monoclinic Ti2SiN4 [P2_1/c] / ML-r2SCAN+rVV10 / formation enthalpy -1.49 eV/atom
AlAs/InAsP (37.5% P) heterojunction grown on GaAs(001) / ML-HSE06 + spin-orbit coupling (remark: this method failed a lab check) / conduction band discontinuity ΔEc (positive if higher in InAs0.625P0.375) -0.57 eV
Hf2Si/AlAs (001) Schottky junction / ML-r2SCAN with HSE06 band edges (remark: this method failed a lab check) / ΦBn 0.75 eV
monoclinic Li6NIBr2 [C2/m] / ML-r2SCAN meta-GGA / effective mass of electrons 0.38 m0
monoclinic K3AgMo2O8 [C2/c] / ML-r2SCAN meta-GGA / effective mass of electrons 5.1 m0
tetragonal B2SO6 [I4/m] / ML-HSE06 hybrid DFT / estimated E_gap 8.54 eV
monoclinic Mg(H2VO4)2·2H2O [P2_1/c] / ML-r2SCAN+rVV10 / B0 42.1 GPa
fcc Ag (110) on top of tetragonal NbP (101) / ML-r2SCAN+rVV10 (remark: this method failed a lab check) / work of separation W_sep 2.15 J/m^2
TaN (11-20) (P-62m)/β-Ag2MoO4 (110) Schottky contact / ML-r2SCAN+rVV10 with HSE06 band edges (remark: this method failed a lab check) / ΦBn 2.07 eV
tetragonal CaOs2Si2(101) surface [I4/mmm] / ML-RPBE / RPBE adsorption energy of OH -1.23 eV
orthorhombic strontium sulphate [Pnma], nitrogen at the oxygen position / ML-r2SCAN with HSE06 band edges (remark: further charges may be stable) / transition level ε(0/−1) measured from the VBM 2.73 eV
single-layer GaS/CoSi2 (111) interface / ML-r2SCAN+rVV10 with HSE06 band edges (remark: this method failed a lab check) / ΦBn 1.58 eV
Y [P6/mmm], dilute Cr solute / ML-r2SCAN meta-GGA / heat of solution with respect to the pure elemental solute 0.81 eV
monoclinic MgAl2SnN4 [Pc] / ML-r2SCAN meta-GGA / formation enthalpy -1.06 eV/atom
rhombohedral CaFeSi(PO4)3 [R3c] / ML-r2SCAN+U and HSE06 / electronic dielectric constant 2.75
trigonal Sr3FeGe2O9 [P-3m1] / ML-r2SCAN+U (remark: without LO-TO splitting) / ω_max(Γ) 746 1/cm
a-P35Sb45Se15S5 / ML-r2SCAN+rVV10 (remark: a learned potential made the glass) / elastic modulus 30.0 GPa
a-Ge58N42 (ρ = 2.362 g/cm³) / ML-r2SCAN meta-GGA (remark: a learned potential made the glass) / static dielectric constant ε0 16.5
amorphous 81HfO2-15ZrO2-4TiO2 (mol%) / ML-r2SCAN+rVV10 (remark: a learned potential made the glass) / volumetric mass density 8.72 g/cc
amorphous Zn56In24Sn16Ga4 oxide / ML-r2SCAN+rVV10 (remark: a learned potential made the glass) / volumetric mass density 6.18 g/cc
monoclinic Na2HfS3 [P2_1/m] / ML-HSE06 hybrid DFT / electronic dielectric constant 5.01
trigonal Cu3Sn4BiO6 [P31m] / ML-r2SCAN+rVV10 / formation enthalpy -1.01 eV/atom
orthorhombic diniobium pentoxide [Fdd2] / ML-GW (G0W0@r2SCAN) / estimated E_gap 4.11 eV
a-In0.7Si0.3O1.65/GaN insulator-semiconductor interface / ML-r2SCAN with hybrid band edges (remark: a learned potential made the glass; this method failed a lab check) / conduction band discontinuity ΔEc (positive if higher in In0.7Si0.3O1.65) -0.52 eV